# Estimates from a network trained on simulations for possibly hypothetical materials (not calculations)

When tetragonal perovskite CrKF3 is calculated with ML-HSE06 hybrid DFT, the optical dielectric constant is 2.3. We ran ML-r2SCAN meta-GGA on CuTh2Rb4KO7 (#4) and found that its high-frequency dielectric constant ε_∞ (r2SCAN) is 3.3. When FrH (#225) is calculated with ML-HSE06 hybrid DFT, the optical dielectric constant is 3.1. When MgRb2H4 (#139) is calculated with ML-r2SCAN meta-GGA, the optical dielectric constant is 3.0. When NiMgBaF6 (#2) is calculated with ML-HSE06 hybrid DFT, the optical dielectric constant is 2.2. When GaSb8AsP8O36 (P21/c) is calculated with ML-r2SCAN meta-GGA, the high-frequency dielectric constant ε_∞ (r2SCAN) is 3.5. We ran ML-r2SCAN meta-GGA on Ca10P6O24S (#147) and found that its optical dielectric constant is 2.9. When CeCuF6 (#2) is calculated with ML-HSE06 hybrid DFT, the optical dielectric constant is 2.6. We ran ML-r2SCAN meta-GGA on VFrO3 (#15) and found that its high-frequency dielectric constant ε_∞ (r2SCAN) is 3.0. When C18H14BrNO (P21) is calculated with ML-r2SCAN meta-GGA, the high-frequency dielectric constant ε_∞ (r2SCAN) is 3.1. When InTlPo2 (#140) is calculated with ML-r2SCAN and r2SCAN+rVV10, the optical dielectric constant is 15. When Fr2Sn2O3 (I213) is calculated with ML-r2SCAN meta-GGA, the optical dielectric constant is 4.5.